- CaAg/gallium nitride (101̄0) interface: ML-r2SCAN interfacial energy 0.46 J m-2
- W₆Pb₂Mo₆Mn₃Na₂ in Pmm2: ML-r2SCAN incompressibility 97 GPa
- Im-3m Fe(100) on Fm-3m CaO(100), fit 2: ML-r²SCAN+rVV10 with HSE06 band edges (remark: this method failed a lab check) n-type barrier height 1.67 eV
- C5H4MnN2O5 in P21: ML-r²SCAN+rVV10 (remark: without LO-TO splitting) top zone-centre optical mode 3556 1/cm
- YNbPd2Se5 in C2/m: ML-r²SCAN+rVV10 predicted band-gap energy 0.00 eV
- SnScYCaO₆ in R3m: ML-r2SCAN static k value 19.4
- Th₃Ga₄AsAuSe₃ in Pm: ML-HSE06 predicted band-gap energy 0.00 eV
- glassy SiO₂–B₂O₃ (98 mol% SiO₂, 2 mol% B₂O₃): ML-r2SCAN (remark: a learned potential made the glass) static k value 3.73